Learned estimates of DFT results (not simulated directly)

Calculations on the SiGe(110)/Nb3Ga interface with ML-r2SCAN meta-GGA yield an interfacial energy of 0.35 J m⁻². With ML-r2SCAN meta-GGA, we obtain for the c-BN(001)/TiAl3 interface an interfacial energy of 2.58 J m⁻². With ML-r2SCAN meta-GGA, we obtain for the AlSb(001)/YIr interface an interfacial energy of -0.05 J m⁻². With ML-r2SCAN meta-GGA, we obtain for the InAlP2(110)/TaV2 interface an interfacial energy of 0.01 J m⁻². With ML-r2SCAN meta-GGA, we obtain for the AlGaN2(0001)/ZrCu5 interface an interfacial energy of 0.65 J m⁻². Calculations on the GaSb(100)/AuGa2 interface with ML-r2SCAN meta-GGA yield an interfacial energy of 0.59 J m⁻². With ML-r2SCAN meta-GGA, we obtain for the SiGe(110)/IrTe2 interface an interfacial energy of 0.42 J m⁻². Calculations on the AlN(000-1)/TaAl3 interface with ML-r2SCAN meta-GGA yield an interfacial energy of 1.88 J m⁻². With ML-r2SCAN meta-GGA, we obtain for the ZnS(001)/Sc3In interface an interfacial energy of -1.95 J m⁻². With ML-r2SCAN meta-GGA, we obtain for the InAlAs2(001)/Ti2Cu3 interface an interfacial energy of -0.11 J m⁻². Calculations on ScGa on AlN(000-1) with ML-r2SCAN meta-GGA yield an interfacial energy of 1.52 J m⁻². With ML-r2SCAN meta-GGA, we obtain for the SiGe(110)/Ca2N interface an interfacial energy of 0.02 J m⁻². With ML-r2SCAN meta-GGA, we obtain for V3Sb on AlN(0001) an interfacial energy of 2.34 J m⁻². Calculations on the GaAs(100)/AuCu3 interface with ML-r2SCAN meta-GGA yield an interfacial energy of 0.96 J m⁻². Calculations on Ca3Au on BeTe(110) with ML-r2SCAN meta-GGA yield an interfacial energy of -1.80 J m⁻². With ML-r2SCAN meta-GGA, we obtain for the β-Ga2O3(-201)/RhSn2 interface an interfacial energy of 1.19 J m⁻². With ML-r2SCAN meta-GGA, we obtain for the GaN(10-10)/ScCo2 interface an interfacial energy of 0.76 J m⁻². With ML-r2SCAN meta-GGA, we obtain for the Si(100)/TaSn2 interface an interfacial energy of 0.98 J m⁻². With ML-r2SCAN meta-GGA, we obtain for the AlGaAs2(001)/ScAl3 interface an interfacial energy of 0.49 J m⁻². With ML-r2SCAN meta-GGA, we obtain for LaPt2 on GaN(0001) an interfacial energy of 1.20 J m⁻². With ML-r2SCAN meta-GGA, we obtain for MnAs on ZnO(0001) an interfacial energy of 1.88 J m⁻². Calculations on the GaN(000-1)/YC2 interface with ML-r2SCAN meta-GGA yield an interfacial energy of 0.72 J m⁻². Calculations on ScP on CdS(10-10) with ML-r2SCAN meta-GGA yield an interfacial energy of -0.20 J m⁻². Calculations on the Ga2AsSb(110)/TiAl interface with ML-r2SCAN meta-GGA yield an interfacial energy of 0.52 J m⁻². Calculations on the InGaP2(110)/MgGa2 interface with ML-r2SCAN meta-GGA yield an interfacial energy of 0.41 J m⁻². With ML-r2SCAN meta-GGA, we obtain for the Si(100)/Ca2N interface an interfacial energy of 0.02 J m⁻². With ML-r2SCAN meta-GGA, we obtain for the AlSb(001)/Ti2Ga interface an interfacial energy of 0.76 J m⁻². Calculations on the c-BN(110)/Rh2Si interface with ML-r2SCAN meta-GGA yield an interfacial energy of 3.85 J m⁻². Calculations on AuGa2 on GaSb(110) with ML-r2SCAN meta-GGA yield an interfacial energy of 0.60 J m⁻². With ML-r2SCAN meta-GGA, we obtain for YSi on CdSe(10-10) an interfacial energy of -1.13 J m⁻². Calculations on the InAlP2(110)/YPt2 interface with ML-r2SCAN meta-GGA yield an interfacial energy of 0.29 J m⁻². With ML-r2SCAN meta-GGA, we obtain for the InP(110)/CoZn13 interface an interfacial energy of 0.71 J m⁻².